Machine-learning estimates, not calculations

## Zn(0001)/WO3(010) (monoclinic tungsten trioxide structure) stack
ML-predicted r²SCAN+rVV10 results
remark: this method failed a lab check: a work of adhesion's change between two substrates
work of separation: 0.6 J/m²

## AgGaSe2(103) [I-42d] on a MoTe2(0001) [P63/mmc] substrate
ML-predicted r²SCAN+rVV10 results
work of separation: 0.3 J/m²

## TaSe3(10-2) [P21/m] on a NbB(010) [Cmcm] substrate
ML-predicted r²SCAN+rVV10 results
work of separation: 2.6 J/m²

## PtSi(100) [Pnma] on a Ti3SiC2(0001) [P63/mmc] substrate
ML-predicted r²SCAN+rVV10 results
work of separation: 4.5 J/m²

## SrPd2(100) [Fd-3m] on a Co2Al9(001) [P21/c] substrate
ML-predicted r²SCAN+rVV10 results
work of separation: 3.1 J/m²

## VP(10-10) [P63/mmc] on a Hf2Si(101) [I4/mcm] substrate
ML-predicted r²SCAN+rVV10 results
work of separation: 3.2 J/m²

## Mo5Si3(100) [I4/mcm] on a NaF(100) [Fm-3m] substrate
ML-predicted r²SCAN+rVV10 results
remark: this method failed a lab check: work of separation
work of separation: 0.6 J/m²

## Ca3VN3(010) [Cmcm] on a MgMoN2(0001) [P63/mmc] substrate
ML-predicted r²SCAN+rVV10 results
work of separation: 1.6 J/m²

## Sb2Te(0001) [P-3m1] on a BaAg5(10-10) [P6/mmm] substrate
ML-predicted r²SCAN+rVV10 results
work of separation: 1.2 J/m²

## NbIr(101) [P4/mmm] on a CsAu(110) [Pm-3m] substrate
ML-predicted r²SCAN+rVV10 results
remark: this method failed a lab check: work of separation
work of separation: 1.4 J/m²

## YIr2(110) [Fd-3m] on a PbBr2(101) [Pnma] substrate
ML-predicted r²SCAN+rVV10 results
remark: this method failed a lab check: work of separation
work of separation: 1.5 J/m²

## TaSb2(10-1) [C2/m] on a Ta2N(0001) [P-31m] substrate
ML-predicted r²SCAN+rVV10 results
work of separation: 2.6 J/m²

## Fd-3m MgAl2O4(111) on Pnnm RuP2(010)
ML-predicted r²SCAN+rVV10 results
work of separation: 1.5 J/m²

## Pm-3m NbO(100) on Fd-3m Ge(100)
ML-predicted r²SCAN+rVV10 results
remark: this method failed a lab check: work of separation
work of separation: 3.2 J/m²

## NbIr(110) [P4/mmm] on a Ru7B3(10-10) [P63mc] substrate
ML-predicted r²SCAN+rVV10 results
work of separation: 5.2 J/m²

## P63/mmc CuS(0001) on Pnma TlAgTe(001)
ML-predicted r²SCAN+rVV10 results
remark: this method failed a lab check: work of separation
work of separation: 0.8 J/m²

## Cr(110)/WSi2(001) (molybdenum disilicide structure) stack
ML-predicted r²SCAN+rVV10 results
remark: this method has passed no lab check, and failed one on pairs that react
work of separation: 4 J/m²

## Sr(10-11) [P63/mmc] on a CoSn2(100) [I4/mcm] substrate
ML-predicted r²SCAN+rVV10 results
work of separation: 2.2 J/m²

## Pb(001)/MgF2(100) (rutile structure) stack
ML-predicted r²SCAN+rVV10 results
remark: this method failed a lab check: a work of adhesion's change between two substrates
work of separation: 0.3 J/m²

## Li(111) [Im-3m] on a PtGe2(010) [Pnnm] substrate
ML-predicted r²SCAN+rVV10 results
work of separation: 2.2 J/m²

## LaScO3(100) [Pnma] on an InP(110) [F-43m] substrate
ML-predicted r²SCAN+rVV10 results
work of separation: 1.3 J/m²

## Ni3N(10-11) [P6322] on a PbTiO3(100) [P4mm] substrate
ML-predicted r²SCAN+rVV10 results
remark: this method failed a lab check: work of separation
work of separation: 2 J/m²

## NdHg(111) [Pm-3m] on a MoP(0001) [P-6m2] substrate
ML-predicted r²SCAN+rVV10 results
work of separation: 3.3 J/m²

## Pd4S(110) [P-421c] on a Ho(10-10) [P63/mmc] substrate
ML-predicted r²SCAN+rVV10 results
work of separation: 4.4 J/m²